Read every value below as a machine-learned estimate of what the stated method would give, not as a calculation or measurement. Some random noise has been added.

Turning to the H–Co complex (H_O–Co_i) in tetragonal SnO, the surrogate DFT-HSE06 binding energy (positive if they attract) (between neutral defects) amounts to about 1.1 eV.
At the surrogate DFT-HSE06 level, the neutral-pair binding energy (positive when the pair is more stable than its separate neutral parts) for ML MoS2 containing a single Si atom replacing S and an extra N atom on the monolayer as nearest neighbours is about 1.6 eV.
Note that the surrogate DFT-HSE06 binding energy (energy cost of separating the pair) for neutral defects for the Hf self-interstitial adjacent to a Pd-on-Hf substitution in monoclinic HfO2 (P2_1/c, #14) is 9.26 eV.
Surrogate DFT-HSE06 puts the binding energy (separated minus paired, all defects neutral) for one W atom adsorbed on the sheet and an adsorbed Mn atom on neighbouring sites in ML MoSe2 at 1.9 eV.
For a palladium interstitial next to a titanium interstitial (Pd_{i}–Ti_{i}) in Cu2O (#224), the E_bind (energy cost of separating the pair) for neutral defects at the surrogate DFT-HSE06 level of theory is about 2.3 eV.
Estimated binding energy (positive if they attract) (between neutral defects) for the Pd–Fe complex (Pd_In–Fe_i) in bixbyite In2O3 (surrogate DFT-HSE06): 0.6 eV.
Turning to an As vacancy neighboring a Br-for-As substitution in GaAs (gallium arsenide), the surrogate DFT-HSE06 pair binding energy for neutral defects (positive = bound) amounts to 2.1 eV.
The value we adopt for the surrogate DFT-HSE06 pairing energy (positive means attraction) for neutral defects of C on Al's site next to interstitial Zr in wurtzite AlN (P63mc) is 5.1 eV.
